Rough figures, taken from calculations and perturbed at random.

We consider vanadium migration by the vacancy mechanism in TiN (Fm-3m, rock-salt, on Ti's site, paired with a vacancy of Ti), for which the approximate DFT (r2SCAN) energy of the highest saddle point for an impurity jump is 3.31 eV.
According to approximate r2SCAN+rVV10 with HSE06 band edges, the VBM of ZnAl2S4 relative to In2O3 for a ZnAl2S4 (100)/In2O3 (100) stack equals 1.29 eV.
The approximate r2SCAN+rVV10 with HSE06 band edges CBM of InOBr relative to phosphorene for the 2D heterostructure InOBr/phosphorene is -0.68 eV.
Going by approximate hybrid DFT (HSE06), the trap level Et − Ev (2−/3−) for vanadium (V, which isn't a vacancy) on Si's site next to a vacancy of Si in 4H-SiC (P63mc) (remark: vanadium_Si–v_Si can rearrange into a lower defect) should be about 3.07 eV.
Approximate hybrid DFT (HSE06) | a lanthanum-for-hafnium substitution next to a silicon-for-hafnium substitution in ferroelectric orthorhombic HfO2 | association energy for neutral pair from neutral constituents (positive if bound) | 1.11 eV
Modelling S-doped Ir at 650 K with approximate DFT (r2SCAN), one finds that the ΔE_seg (deepest site) is about -2.19 eV.
The value we adopt for the approximate hybrid DFT (HSE06) energy change on moving the impurity from bulk silicon to the interface of In in place of Ge or Si at the interface of Ge on Si(110) (1.59×10¹⁴ per cm²) is -0.4 eV.
For Ru_i migration in zinc-blende GaP (q=0, unpaired electrons: 2), the Em (3D) expected from approximate DFT (r2SCAN) is 0.87 eV.
With approximate DFT (r2SCAN), the activation barrier for 3D migration (upper bound) for diffusion of the N_O-V_O complex in tetragonal OSn (q=-1) (remark: In r2SCAN, at the highest saddle, a mostly filled level lies 0.15 eV above the host's conduction edge, so with that method's gap the defect may not hold this charge there) is about 3.06 eV.
The approximate LDA (VASP, on a learned potential's structure, mesh ang: 32) GB segregation energy E_seg per defect for a Σ13(510) grain boundary in Mo with S for its roomy atom is -1.19 eV.
As for diffusion of the N_O-V_O complex in wurtzite OZn (q=+1), the energy of the highest saddle point for an impurity jump with approximate DFT (r2SCAN) comes out at about 0.89 eV.
